crystal & space group & functional & remark & predicted band gap [eV] \\
\hline
monoclinic Sm2(C4O4)3·4H2O & P21/c & ML-HSE06 hybrid DFT & 4f levels left out & 3.99 \\
triclinic C16H6NiN8 & P-1 & ML-HSE06 hybrid DFT & - & 3.04 \\
monoclinic ordered Cs2Te0.5S2.5 & P21/m & ML-DD-RSH-CAM with r2SCAN's spin-orbit coupling & - & 3.18 \\
rhombohedral CoCr(AlO3)2 & R-3 & ML-HSE06 hybrid DFT & - & 3.91 \\
orthorhombic Sc2GeO5 & Cmc21 & ML-HSE06 hybrid DFT & - & 5.71 \\
rhombohedral PtF3 & R-3 & ML-HSE06 hybrid DFT & - & 2.51 \\
rhombohedral ErSc(BO3)2 & R-3 & ML-HSE06 hybrid DFT & 4f levels left out & 6.67 \\
trigonal ThTe2 & P-3m1 & ML-HSE06 hybrid DFT & - & 1.89 \\
hexagonal K3EuSi5Ge3O19 & P-6 & ML-HSE06 hybrid DFT & - & 3.74 \\
orthorhombic RhSiO & Pbca & ML-GW (G₀W₀@HSE06) & - & 1.11 \\
triclinic C7H7IN2O & P-1 & ML-HSE06 hybrid DFT & - & 3.34 \\
rhombohedral Sc(OH)2·H2O & R3 & ML-HSE06 hybrid DFT & - & 6.22 \\
C10H14N2O4Se & P21 & ML-HSE06 hybrid DFT & - & 4.58 \\
tetragonal Ba2LaZr3AsO8 & P4/nmm & ML-GW (G₀W₀@r2SCAN) & - & 2.12 \\
trigonal Pt2AsS3 & P-3m1 & ML-HSE06 hybrid DFT & - & 0.00 \\
orthorhombic Sr2B2Sn & Immm & ML-HSE06 hybrid DFT & - & 0.00 \\
ZnSi2B12 & Pnma & ML-HSE06 hybrid DFT & - & 2.06 \\
triclinic Tl9AlTi3O12 & P1 & ML-DD-r2SCANH with spin-orbit coupling & - & 2.86 \\
Sr3SiPS2Cl3 & I212121 & ML-HSE06 hybrid DFT & - & 3.51 \\
tetragonal Sr2MgN2 & I4/m & ML-HSE06 hybrid DFT & - & 1.40 \\
rhombohedral RbNiAsO4 & R-3 & ML-HSE06 hybrid DFT & - & 4.79 \\
rhombohedral MnP2 & R3m & ML-GW (G₀W₀@r2SCAN) & - & 0.28 \\
TlFeO(CO3) & P-1 & ML-HSE06 hybrid DFT & - & 3.00 \\
rhombohedral Hf2CN & R-3m & ML-HSE06 hybrid DFT & - & 0.00 \\